Estimates for ideal, clean interfaces

Formula, Functional, Remark, Work of separation W_sep [J/m2]
V₈N(100) (P4₂/mnm)/TiSe₂(0001) (P3̄m1) interface, ML-r²SCAN+rVV10, -, 2.62
Bi₂MgO₆(100) (P4₂/mnm)/ScAlN₂(010) (Pmc2₁) [wurtzite (10-10)] interface, ML-r²SCAN+rVV10, -, 3
Ac₂O₃(011̄1) (P3̄m1)/TmOI(001) (P4/nmm) interface, ML-r²SCAN+rVV10, -, 0.78
HfIr₃(110) (Pm3̄m)/Co₂MnSi(110) (Fm3̄m) interface, ML-r²SCAN+rVV10, -, 5.15
CoPt(001) (P4/mmm)/CuAl₂(211) (I4/mcm) interface, ML-r²SCAN+rVV10, -, 4.61
Nb₂C(100) (Pnma)/CdAs₂O₆(101̄0) (P3̄1m) interface, ML-r²SCAN+rVV10, this method failed a lab check: work of separation, 4.28
BaS(100) (Fm3̄m)/Ag₂SiO₃(001) (P2₁2₁2₁) interface, ML-r²SCAN+rVV10, -, 1.21
MgPd(100) (Pm3̄m)/GaN(101̄0) (P6₃mc) interface, ML-r²SCAN+rVV10, this method failed a lab check: work of separation, 2.07